At the ML-r²SCAN level, the MgIrSb(111) surface in F4̄3m shows a specific surface energy of 0.95 J/m2.

According to ML-r²SCAN, the (110) surface of Li2InAl in F-43m has a specific surface energy of 0.70 J/m2.

According to ML-r²SCAN, a neutral Ga monovacancy (V_Ga) in Mg₃RhGa in Cmcm (Ga-rich conditions) has a formation enthalpy of 1.60 eV.

According to ML-r²SCAN, V₂AlC on O-terminated diamond (111) has a γ_int of -5.63 J/m2.

According to ML-HSE06, Ba3SrY4Lu4O16 in Cm has an estimated band-gap energy of 5.05 eV.

According to ML-HSE06+SOC, Sn₀.₀₆₂₅Ge₀.₉₃₇₅/Al₀.₂₅In₀.₇₅P (substrate: GaAs(110)) (remark: this method failed a lab check) has a conduction band lineup (In₀.₇₅Al₀.₂₅P measured from Ge₀.₉₃₇₅Sn₀.₀₆₂₅) of 0.30 eV.

According to ML-r²SCAN+rVV10 with HSE06 band edges, the Ti₂CCl₂/1L-BiOBr junction (remark: this method failed a lab check) has an n-type SBH of -0.09 eV.

According to ML-r²SCAN, Li₂HfF₆ in P3̄m1 has a hole mass of 5.6 m_0.

According to ML-r²SCAN with HSE06's shift, amorphous Al74Zr26 oxynitride with 5% N (remark: a learned potential made the glass; this method failed a lab check) has an estimated Eg (Tauc) of 4.95 eV.

According to ML-r²SCAN+rVV10 with HSE06 band edges, the TaN (100)/1L-InSe junction (remark: this method failed a lab check) has an n-type SBH of 0.59 eV.

At the ML-r²SCAN level, RuB₂ on Ga₂AsP (110) shows a γ_int of 1.37 J/m2.

According to ML-r²SCAN+rVV10, the ordered Hg₀.₅Cd₀.₂₅Zn₀.₂₅Se₀.₂₅S₀.₇₅(001) surface in Pmm2 has a specific surface energy of 0.39 J/m2.

At the ML-r²SCAN level, melt-quenched amorphous AsSb (atomic ratio As:Sb = 75:25) (remark: a learned potential made the glass) shows a static relative permittivity of 24.7.

At the ML-HSE06 level, the (100) surface of Ca2InAlS5 in Cmc21 (from the bulk band edges) shows a valence band maximum below the vacuum level of 6.25 eV.

At the ML-r²SCAN with HSE06 band edges level, Nb2Se3 on H-terminated diamond(110) (remark: this method failed a lab check) shows an n-type SBH of 4.87 eV.

According to ML-r²SCAN+rVV10, Cs4Rb3NaBr8 in R-3m has a me* of 0.38 m_0.

At the ML-r²SCAN+rVV10 level, melt-quenched amorphous NbTiTaOx (Nb:Ti:Ta = 65:23:12) (remark: a learned potential made the glass) shows a volumetric mass density of 4.60 g/cm³.

At the ML-r²SCAN level, amorphous Se56Al44 oxynitride with 32% N (remark: a learned potential made the glass) shows an estimated band gap including tail states of 2.43 eV.

According to ML-r²SCAN, Sr₂MgZn₂ in C2/c has a formation enthalpy of -0.16 eV/atom.

According to ML-r²SCAN, the Ba₂Ru(213̄0) surface in P6₃/mmc has a specific surface energy of 0.31 J/m2.

According to an ML model of the study of adsorption in HSE06+D4 (starting from r²SCAN's structures), the YScTl₂Sn₃Hg₅(110) surface in P4/mmm has a HSE06+D4 adsorption energy of sulfur of -1.50 eV.

At the ML-r²SCAN+rVV10 level, D0a Cu₃Al (001)/orthorhombic Al₄CO₄ (110) (remark: this method failed a lab check) shows a work of separation per unit area of 1.07 J/m2.

According to an ML model of a dielectric-dependent hybrid+SOC, SrSnO₃/LaScO₃ (substrate: Sr₀.₅Pb₀.₅Hf₀.₅Sn₀.₅O₃(001)) (remark: this method failed a lab check) has a conduction band lineup (LaScO₃ measured from SrSnO₃) of 2.59 eV.

According to ML-r²SCAN, Tm₈CoIn₃ in P6₃mc has a ħω_p of 0.82 eV.